All values below are estimates from a machine-learned model of what the named method would give, not calculations or measurements. Some random noise has been added.

For the nearest-neighbour configuration of one F atom in place of a host O atom and a vacancy on the Hf sublattice in HfSiO4, surrogate HSE06 gives the neutral-pair binding energy as 6.72 eV.
The predicted binding energy (separated minus paired, all defects neutral) for one Au atom in place of a host Ce atom next to interstitial Sc in fluorite CeO2, using surrogate HSE06, is about 5.1 eV.
Checked the surrogate r2SCAN interfacial dopant segregation energy for the O_i defect located at the Si(111)/Ru (hcp) boundary (remark: an idealized interface) and got -0.2 eV.
Within the surrogate HSE06 approximation, the binding energy (neutral pair relative to its separate neutral parts, positive if bound) for vanadium occupying one Si site paired with one S atom in place of a host Ge atom at nearest-neighbour distance in SiGe, ordered as zinc blende (the real alloy is random) takes the value 1.90 eV.
Using surrogate HSE06, we find that the interstitial detachment energy (cost of moving the added interstitial far from the cluster, all species neutral) for a complex of one vacancy and four Bi on adjoining lattice sites in silicon with an interstitial Co atom attached is 0.5 eV.
System: the Gd3Si5/SiGe(110) interface with a single Te atom replacing Si (remark: an idealized interface); functional: surrogate r2SCAN; bulk-to-interface transfer energy (dopant energy at the best interface site minus that in the semiconductor): -3.63 eV.
The surrogate HSE06 value of the capture energy (drop in energy on adding one neutral interstitial to the neutral cluster) for Hf at an interstitial site held at a complex of one vacancy and three Bi on adjoining lattice sites in Ge (Fd-3m) is 2.0 eV.
Going by surrogate HSE06, the association energy (energy released on pairing, with all species neutral) for a pair of adjacent defects in SiGe, ordered as zinc blende (the real alloy is random) comprising a single Sn atom replacing Si and Al substituting for Ge should be about 0.3 eV.
The predicted relaxed separation work for Pt(111)/fluorite-type CeO2(111) with 5.6 C atoms per square nanometre between film and substrate (remark: this method failed a lab check: a work of adhesion's change between two substrates), using surrogate r2SCAN+rVV10, is 1.60 J/m2.
Note on the H_As substitutional defect and the Sc interstitial side by side in zinc-blende GaAs: neutral-pair binding energy (positive when the pair is more stable than its separate neutral parts) with surrogate HSE06 is 2.1 eV.
In the surrogate r2SCAN description of Se on a host lattice site in the interfacial region of HfSi/Ge(110) (remark: an idealized interface), the interfacial segregation energy is about -3.0 eV.
Based on surrogate r2SCAN, the minimum segregation energy (interface minus semiconductor interior, at the most favourable site) for C on a host lattice site at the interface between Bi and Ge(111) (remark: an idealized interface) is estimated at 0.04 eV.
For the total binding energy of the vacancy-dopant cluster ZnGa3V in Ge (Fd-3m) (remark: all defects neutral), surrogate HSE06 yields 2.78 eV.
The interstitial trapping energy for the Ti interstitial added to a cluster of two B substituted next to a vacancy in Si (Fd-3m) (remark: all defects neutral), according to surrogate HSE06, is 3.9 eV.
The surrogate r2SCAN result for the separation energy per unit area (after relaxation, impurity kept on the side that minimizes the energy) of the Ir(111)/wolframite-type MgWO4(010) junction incorporating 8.0e14 atoms/cm² of C (remark: not checked against measurements) is 0.3 J/m².
Based on surrogate r2SCAN, the work of adhesion (energy per area to part the interface into relaxed surfaces, leaving the impurity where the energy is lower) for the V(110)/YOF(0001) (rhombohedral oxyfluoride structure) interface with F at a dose of 1.2e15 cm^-2 (remark: not checked against measurements) is estimated at 0.3 J/m2.
Applied to the defect formed when a single vacancy captures a single Ni interstitial in Si (Fd-3m), surrogate HSE06 gives the binding energy (drop in energy from two distant neutral defects to one neutral pair) as about 3.5 eV.
Entry for the C_Ga substitutional defect and the V_P defect side by side in zinc-blende GaP: surrogate HSE06 pair binding strength (energy by which the neutral pair lies below its separate neutral constituents) = 1.2 eV.
